Surrogate-model predictions

HfO2, interstitial N atoms in the -1 charge state, monoclinic
functional: ML-estimated r2SCAN
energy barrier for diffusion (excluding formation): 1.85 eV

low quartz (SiO2), complex of interstitial Cu and an interstitial Fe atom at nearest-neighbour separation
functional: ML-HSE06
fixed-charge binding energy (q = +4): -2.57 eV

θ-Al2O3, B on Al's site next to Ga on Al's site
functional: surrogate HSE06
charge-neutral pair binding energy: 0.03 eV

wurtzite GaN, Fe at a Ga site paired with Mn replacing a Ga atom
functional: ML-HSE06
binding energy (positive if they attract) (Fermi level at mid-gap): 0.22 eV

SiC, substitutional Sn on the C sublattice diffusing with a C vacancy in charge state +1, 4H
functional: ML-HSE06
migration barrier: 6.44 eV

cubic BN, C replacing a N atom paired with a Si atom occupying a B site
functional: ML-estimated HSE06
complex binding energy, C_N(-1) + Si_B(+1) → C_N–Si_B(0): 1.02 eV

monoclinic ZrO2, Sr on Zr's site next to interstitial Co
functional: ML-HSE06
reaction energy gain for Sr_Zr(-2) + Co_i(+3) → Sr_Zr–Co_i(+1): 1.72 eV

Ga2O3, interstitial As in the -1 charge state, β-phase
functional: ML-r2SCAN
migration barrier: 0.51 eV

diamond cubic Si (space group Fd-3m), P_Si-Si_i pair
functional: ML-estimated HSE06
remark: shallow levels aren't counted
+1/0 charge-state transition energy above the VBM: 0.44 eV

CuAu-I ordered InGaAs2 (space group P-4m2), Ca on Ga's site next to interstitial O, an ordered alloy
functional: estimated HSE06
neutral complex dissociation energy: 0.23 eV

wurtzite AlN (space group P63mc), C atom at an interstitial site beside Si replacing an Al atom
functional: estimated HSE06
remark: shallow levels aren't counted
charge transition level (+3/+2) below the conduction band minimum: 4.6 eV